ML estimates.

[ML-r2SCAN] V2In2Te8Pd7 in C2/m, (11-1) surface plane: azimuthally averaged tensile surface stress = 0.4 N/m
[ML-r2SCAN] Li4NbCu3C3O12 in P-1: optical refractive index = 1.9
[ML-r2SCAN] Li5AsO6 in P312: atomic volume = 8.8 Å³/atom
[ML-r2SCAN] Sr2Pd3CuSn4 in P-4m2: volume-normalized absorption cross section of a small nanosphere in water (700–1350 nm) = 4.9 μm²/μm³